Compound; Symmetry; Functional; Result
Mn2FeB6; P6_3/mmc; ML-DFT-r2SCAN; ε2^inter(1.25 eV) 28
Au2CuSi4; R-3m; ML-DFT-r2SCAN; speed of sound (longitudinal) 4.5 km/s
TiNb6Fe14Rh; P1; ML-DFT-r2SCAN; cohesive energy (E_coh) 5.3 eV atom⁻¹
HgZnTe2; P-4m2; ML-DFT-r2SCAN; energy separation to the next conduction band 1.8 eV
Mn2V3O8; C2/m; ML-r²SCAN+U+rVV10; predicted minimum direct band gap 1.0 eV
Sr3Al3Zn8Pt8; P2/m; ML-DFT-r2SCAN; maximum plasma energy ħω_p 4.7 eV
MnSb2Se2Cl4; P-1; ML-r²SCAN+rVV10 shifted to the HSE06 gap; double refraction for 589 nm light 0.5
CsCl-type NdZn(110) deposited on chalcopyrite AgInTe2(110); -; ML-r²SCAN+rVV10; interface dipole potential step ΔV -1.0 eV